Neural-network predictions for real and hypothetical materials

formula & symmetry & theory & ρ(300 K) [uOhm cm] \\
\hline
CaCuMnSe$_{3}$ & No. 11 & ML-r²SCAN & 126 \\
Ho20AgSb3Au8 & P4/mmm & ML-r²SCAN & 122 \\
InSbSe$_{4}$ & No. 10 & ML-PBEsol + SOC & 92 \\
BBeW & No. 194 & ML-r²SCAN & 13.6 \\